Note: every value here is a machine-learned estimate of the named method's result; none was calculated or measured. Some random noise has been added.

Going by ML-predicted HSE06, the defect-pair binding energy for the first-neighbour pair formed by interstitial Au and substitutional S on the O site in zircon, ZrSiO4 (remark: all defects neutral) should be 0.9 eV.
The ML-predicted HSE06 defect-pair binding energy for a vacancy left by a missing O atom directly beside one Ba atom in place of a host Zr atom in zircon, ZrSiO4 (remark: all defects neutral) is 7.37 eV.
For the defect-pair binding energy (all species neutral, positive for attraction) for Cd occupying one B site next to a single As vacancy in zinc-blende BAs, the ML-predicted HSE06 value is about 3.7 eV.
Turning to Ni on the B sublattice and an extra Hf atom between lattice sites on neighbouring sites in cubic BN, the ML-predicted HSE06 defect binding energy (pair and separate parts all uncharged, positive means bound) amounts to about 4.9 eV.
The ML-predicted HSE06 prediction for the pair binding strength (energy by which the neutral pair lies below its separate neutral constituents) of interstitial Cr immediately neighbouring one Pt atom in an interstitial position in hexagonal La2O3 is 1.3 eV.
At the ML-predicted HSE06 level, the defect-defect binding energy for substitutional C on the Se site and an empty Se lattice site on neighbouring sites in bulk 2H-WSe2 (remark: all defects neutral) is about 0.3 eV.
Density functional theory with ML-predicted HSE06 puts the neutral-pair binding energy (positive when the pair is more stable than its separate neutral parts) for one Fe atom in place of a host Al atom as a nearest neighbour of Bi on the O sublattice in θ-Al2O3 at 1.6 eV.
We report the ML-predicted HSE06 neutral complex binding energy for rutile TiO2 containing a single P atom replacing Ti and substitutional Cl on the O site as nearest neighbours as 0.8 eV.
Within ML-predicted HSE06, the pair binding energy for the nearest-neighbour configuration of interstitial vanadium and the Cu interstitial in fluorite CaF2 (remark: all defects neutral) comes to about -0.6 eV.
Checked the ML-predicted HSE06 binding energy (neutral pair relative to its separate neutral parts, positive if bound) for a single Sc interstitial immediately neighbouring an extra Pt atom between lattice sites in Al2O3 (C2/m) and got 1.36 eV.
The ML-predicted HSE06 result for the pair dissociation energy (energy needed to split the neutral pair into isolated neutral defects) of Na at a site normally held by Zn directly beside the Li-on-Zn substitution in wurtzite ZnO is 0.2 eV.
The ML-predicted HSE06 value of the complex binding energy (sum of the two neutral formation energies minus that of the neutral pair) for the first-neighbour pair formed by Ba occupying one W site and the W monovacancy in monolayer WS2 is about 1.6 eV.
The ML-predicted HSE06 number for the neutral-pair binding energy (positive when the pair is more stable than its separate neutral parts) of the Ag_Si substitutional defect paired with one O atom in place of a host N atom at nearest-neighbour distance in β-Si3N4 is 5.4 eV.
Density functional theory with ML-predicted HSE06 puts the defect-pair binding energy (all species neutral, positive for attraction) for a single Cd atom replacing In in the first coordination shell of a vacancy left by a missing P atom in InP (F-43m) at about 2.0 eV.
The value we adopt for the ML-predicted HSE06 neutral-pair binding energy of a defect pair in monoclinic HfO2 with substitutional S on the O site next to one Ba atom in place of a host Hf atom is 1.3 eV.
